{"compound": "Fe2GeSe4", "space_group": "I-42m", "method": "ML-r2SCAN+rVV10", "remark": "without LO-TO splitting", "highest-frequency Γ mode without LO–TO splitting [cm-1]": 270}
{"compound": "K3Si(NO3)F6", "space_group": "P6_3/mmc", "method": "ML-r2SCAN", "remark": "without LO-TO splitting", "highest-frequency Γ mode without LO–TO splitting [cm-1]": 1399}
{"compound": "BaNa2SrAl2Te2O12", "space_group": "Cm", "method": "ML-r2SCAN", "remark": "without LO-TO splitting", "highest-frequency Γ mode without LO–TO splitting [cm-1]": 807}
{"compound": "Na2W2O7", "space_group": "P-1", "method": "ML-r2SCAN", "remark": "without LO-TO splitting", "highest-frequency Γ mode without LO–TO splitting [cm-1]": 975}
{"compound": "MgGa2Sb2O7", "space_group": "R32", "method": "ML-r2SCAN", "remark": "without LO-TO splitting", "highest-frequency Γ mode without LO–TO splitting [cm-1]": 876}
{"compound": "BaSrCd2Se2O2", "space_group": "Pmm2", "method": "ML-r2SCAN", "remark": "without LO-TO splitting", "highest-frequency Γ mode without LO–TO splitting [cm-1]": 479}
{"compound": "Ta2NiP", "space_group": "P2_1/m", "method": "ML-r2SCAN", "remark": "without LO-TO splitting", "highest-frequency Γ mode without LO–TO splitting [cm-1]": 402}
{"compound": "MgZrAs2Se6", "space_group": "P-31m", "method": "ML-r2SCAN+rVV10", "remark": "without LO-TO splitting", "highest-frequency Γ mode without LO–TO splitting [cm-1]": 277}
{"compound": "Gd5Y2Lu3Te6S9", "space_group": "P-1", "method": "ML-r2SCAN", "remark": "without LO-TO splitting", "highest-frequency Γ mode without LO–TO splitting [cm-1]": 305}
{"compound": "MgPu2O6", "space_group": "P-31m", "method": "ML-PBEsol+U", "remark": "without LO-TO splitting", "highest-frequency Γ mode without LO–TO splitting [cm-1]": 631}
{"compound": "PbO", "space_group": "F-43m", "method": "ML-r2SCAN+rVV10", "remark": "without LO-TO splitting", "highest-frequency Γ mode without LO–TO splitting [cm-1]": 366}
{"compound": "Zr2Co3Si", "space_group": "P6_3/mmc", "method": "ML-r2SCAN", "remark": "without LO-TO splitting", "highest-frequency Γ mode without LO–TO splitting [cm-1]": 359}
{"compound": "Te2Se2O3", "space_group": "P-62c", "method": "ML-r2SCAN", "remark": "without LO-TO splitting", "highest-frequency Γ mode without LO–TO splitting [cm-1]": 652}
{"compound": "ordered In1.75Ga0.25Se5", "space_group": "Cm", "method": "ML-r2SCAN+rVV10", "remark": "without LO-TO splitting", "highest-frequency Γ mode without LO–TO splitting [cm-1]": 280}
{"compound": "SrAgScS3", "space_group": "P-3", "method": "ML-r2SCAN", "remark": "without LO-TO splitting", "highest-frequency Γ mode without LO–TO splitting [cm-1]": 322}
{"compound": "Rb2ScAsSe4", "space_group": "R-3m", "method": "ML-r2SCAN", "remark": "without LO-TO splitting", "highest-frequency Γ mode without LO–TO splitting [cm-1]": 261}
{"compound": "TbErAg2Se4", "space_group": "Cmm2", "method": "ML-r2SCAN+rVV10", "remark": "without LO-TO splitting", "highest-frequency Γ mode without LO–TO splitting [cm-1]": 194}
{"compound": "Bi2La4O9", "space_group": "P1", "method": "ML-r2SCANh", "remark": "without LO-TO splitting", "highest-frequency Γ mode without LO–TO splitting [cm-1]": 618}
{"compound": "Li3La2(BO3)3", "space_group": "Amm2", "method": "ML-r2SCAN", "remark": "without LO-TO splitting", "highest-frequency Γ mode without LO–TO splitting [cm-1]": 1319}
{"compound": "Sr6V5GaO20", "space_group": "Cc", "method": "ML-r2SCAN", "remark": "without LO-TO splitting", "highest-frequency Γ mode without LO–TO splitting [cm-1]": 948}
{"compound": "Ba3SnS5", "space_group": "Pnma", "method": "ML-r2SCAN+rVV10", "remark": "without LO-TO splitting", "highest-frequency Γ mode without LO–TO splitting [cm-1]": 395}
{"compound": "Al5As4OsS4", "space_group": "Pmm2", "method": "ML-r2SCAN", "remark": "without LO-TO splitting", "highest-frequency Γ mode without LO–TO splitting [cm-1]": 496}
{"compound": "BaBiO2Br", "space_group": "Cmcm", "method": "ML-r2SCAN", "remark": "without LO-TO splitting", "highest-frequency Γ mode without LO–TO splitting [cm-1]": 543}
{"compound": "ordered Mg0.5Cd0.5S", "space_group": "P3m1", "method": "ML-r2SCAN", "remark": "without LO-TO splitting", "highest-frequency Γ mode without LO–TO splitting [cm-1]": 337}
{"compound": "Zn2GeSnP4", "space_group": "I-4", "method": "ML-r2SCANh", "remark": "without LO-TO splitting", "highest-frequency Γ mode without LO–TO splitting [cm-1]": 386}
{"compound": "Mo6AsP2I2ClO12", "space_group": "P-1", "method": "ML-r2SCAN+U", "remark": "without LO-TO splitting", "highest-frequency Γ mode without LO–TO splitting [cm-1]": 1098}
{"compound": "BaY2O4", "space_group": "Cmcm", "method": "ML-r2SCAN", "remark": "without LO-TO splitting", "highest-frequency Γ mode without LO–TO splitting [cm-1]": 578}
{"compound": "SnMoO5", "space_group": "P21/c", "method": "ML-r2SCAN", "remark": "without LO-TO splitting", "highest-frequency Γ mode without LO–TO splitting [cm-1]": 935}
{"compound": "Be3ZnCd2Hg6S12", "space_group": "C2/m", "method": "ML-r2SCAN+rVV10", "remark": "without LO-TO splitting", "highest-frequency Γ mode without LO–TO splitting [cm-1]": 558}
{"compound": "ZnSnP2", "space_group": "I-42d", "method": "ML-r2SCAN", "remark": "without LO-TO splitting", "highest-frequency Γ mode without LO–TO splitting [cm-1]": 359}
{"compound": "PbLuCuS3", "space_group": "Cmcm", "method": "ML-r2SCAN+rVV10", "remark": "without LO-TO splitting", "highest-frequency Γ mode without LO–TO splitting [cm-1]": 310}
{"compound": "K3TaO4", "space_group": "P63mc", "method": "ML-PBE0", "remark": "without LO-TO splitting", "highest-frequency Γ mode without LO–TO splitting [cm-1]": 852}